Approximate values from a learned model.

| Formula | Space group | System | Method | Remark | Result |
|---|---|---|---|---|---|
| CuPd₃Ti₂ | P4/mmm | - | ML-r²SCAN | - | predicted bandgap energy 0.0 eV |
| Pb2FePuO8 | Cmmm | (131) surface | ML-r²SCAN | - | valence band maximum below the vacuum level 6.3 eV |
| Ta₃Lu₂Si₄ | Pnma | - | ML-r²SCAN | - | bulk modulus B 161 GPa |
| yttrium monosilicide (010)/indium monoselenide (0001) (P6₃/mmc) interface | - | - | ML-r²SCAN+rVV10 with HSE06 band edges | this method failed a lab check | barrier height ΦBn 0.3 eV |
| Nb₃Si(100)/calcium dialuminate (100) interface | - | - | ML-r²SCAN+rVV10 with HSE06 band edges | this method failed a lab check | barrier height ΦBn 1.3 eV |
| 1L bismuth oxybromide/thallium(0001) | - | - | ML-r²SCAN+rVV10 | - | ideal work of separation (unrelaxed) 0.3 J m⁻² |
| Ni₃Sc(011) | Pmmn | - | an ML model of the study of adsorption in HSE06+D4 (starting from r²SCAN's structures) | - | OH adsorption energy (HSE06+D4) -1.7 eV |
| amorphous 25La₂O₃–47.5MgO–15SiO₂–12.5HfO₂ (mol%) | - | - | ML-r²SCAN | a learned potential made the glass | static relative permittivity εr 18 |
| amorphous SiO2/HfO2 with an oxide layer of 75% Ho and 25% Te | - | - | ML-r²SCAN | a learned potential made the glass; this method failed a lab check; the HfO2 is largely crystalline | Vt shift -0.39 V |
| MoZrN₂ | P6₃/mmc | neutral N-site vacancy, at the N-rich extreme | ML-r²SCAN | - | formation enthalpy 0.9 eV |
| MoV₇Mg₁₆Na₈Se₃₂(11̄1) | P1 | - | ML-r²SCAN+rVV10 | - | surface energy 0.6 J m⁻² |
| In₀.₉₃₇₅Ga₀.₀₆₂₅As₀.₅P₀.₅/In₀.₅₆₂₅Ga₀.₄₃₇₅As₀.₉₃₇₅P₀.₀₆₂₅ heterojunction, pseudomorphic on InP(001) | - | - | ML-HSE06 + SOC | this method failed a lab check | conduction band offset Ec(In₀.₅₆₂₅Ga₀.₄₃₇₅As₀.₉₃₇₅P₀.₀₆₂₅) − Ec(In₀.₉₃₇₅Ga₀.₀₆₂₅As₀.₅P₀.₅) -0.1 eV |
| ScY₄S₅(110) | I4/mmm | - | ML-r²SCAN | - | surface energy 0.7 J m⁻² |
| amorphous Ge₄₃Te₄₄Se₁₃ | - | - | ML-r²SCAN+rVV10 | a learned potential made the glass | mass density ρm 5.3 g/cm3 |
| Dy₂CaO₄ | Pnma | neutral O-site vacancy, at the O-rich extreme | ML-r²SCAN | - | formation enthalpy 7.0 eV |
| B16H14CaN2S4 | C2/c | (10-1) surface | ML-r²SCAN+rVV10 | - | surface energy 0.2 J m⁻² |